These calculated values have been blurred a little, so none is exact.

We consider I4/mmm TiH2(101) on Fm-3m BaO(100) (remark: this method failed a lab check: a barrier's change between two metals on one substrate), for which the approximate r²SCAN+rVV10 with HSE06 band edges p-SBH is 2.69 eV.
The conduction band lineup (In<sub>0.375</sub>Ga<sub>0.625</sub>P measured from GaAs<sub>0.875</sub>Sb<sub>0.125</sub>) that approximate HSE06 with spin–orbit coupling assigns to the interface of GaAs<sub>1−x</sub>Sb<sub>x</sub> (x = 0.125) with In<sub>x</sub>Ga<sub>1−x</sub>P (x = 0.375) grown on GaAs(001) is 0.40 eV.
Within the approximate PBE0 approximation, the complex binding energy (positive means attraction) for (Zr<sub>Si</sub>-H<sub>i</sub>)<sup>-</sup> formed from Zr<sub>Si</sub><sup>0</sup> + H<sub>i</sub><sup>-</sup> for Zr on Si's site next to interstitial H in α-quartz SiO2 (P3221) takes the value 0.81 eV.
Result for diffusion of the Ga<sub>Au</sub>-V<sub>Au</sub> complex in Au (Fm-3m, fcc), approximate r²SCAN level, activation energy for diffusion: about 0.25 eV.
The approximate r²SCAN+rVV10 with HSE06 band edges prediction for the valence band lineup (SnS measured from AlOCl) of AlOCl on SnS (remark: this method failed a lab check: barrier for holes) is 3.88 eV.
Applied to Ca on Hf's site next to Nb on Hf's site in monoclinic HfO2 (P21/c) (remark: the host may rearrange around Ca_Hf–Nb_Hf(+1)), approximate HSE gives the metastable (+/0) charge transition level below the CBM as about 4.93 eV.
The approximate r²SCAN number for the three-dimensional migration energy of interstitial fluorine (F<sub>i</sub>) diffusion in Si (Fd-3m, diamond-cubic, singly positive) (remark: At the lowest form or the saddle a carrier is only weakly bound, and spreads over much of the supercell) is 1.84 eV.
The upper bound to the energy barrier for migration in three dimensions obtained with approximate r²SCAN for diffusion of the In<sub>La</sub>-V<sub>La</sub> complex in La<sub>2</sub>O<sub>3</sub> (P-3m1, hexagonal, triply negative) is about 2.19 eV.
When the B2 PrMg (100)/tetragonal BaTiO<sub>3</sub> (100) interface (remark: this method failed a lab check: work of separation) is treated with approximate r²SCAN+rVV10, the work per unit area to separate the interface into two free surfaces is 3.39 J m⁻².
Checked the approximate r²SCAN three-dimensional migration energy for interstitial silicon (Si<sub>i</sub>) diffusion in Ge (Fd-3m, diamond-cubic, net charge 0) and got about 1.0 eV.
